Formula; Space group; Case; Functional; Remark; Result
BaAl2O(BO3)2; R32; Gd on Ba's site; ML-r²SCAN with HSE06 band edges; "further charges may be stable; 4f levels left out"; transition level above valence band (+1/0) 5.55 eV
a-Ge–As–Te (47 at.% Ge, 18 at.% As and 35 at.% Te); -; -; ML-DFT (r2SCAN); a learned potential made the glass; static dielectric constant 27.0
1L-HfSe2 in contact with Y (0001); -; -; ML-r²SCAN+rVV10 with HSE06 band edges; this method failed a lab check; electron barrier 0.17 eV
BaAl2O4 (0001) contacted by WP2 (010); -; -; ML-r²SCAN+rVV10 with HSE06 band edges; this method failed a lab check; electron barrier 2.61 eV
C20H24Cl2O14K2; P-1, No. 2; -; ML-r²SCAN+rVV10; -; formation energy -0.58 eV per atom
Ti4Hg6Se25; I-4, No. 82; -; ML-r²SCAN+U; -; formation energy -0.47 eV per atom
Sr6Sn3As10; Cmcm, No. 63; Sn diffusion via vacancies, path: the easiest; ML-r²SCAN+rVV10 on a learned potential's paths; -; migration barrier 1.16 eV
Zn5S4Se; P3m1; neutral Zn vacancy, Zn-rich; ML-r²SCAN+rVV10; -; formation energy 3.75 eV